ML-HSE06 predicts that C$_{2}$F$_{8}$Al$_{6}$O$_{2}$ (Pna2$_{1}$) has a predicted band gap of 4.60 eV.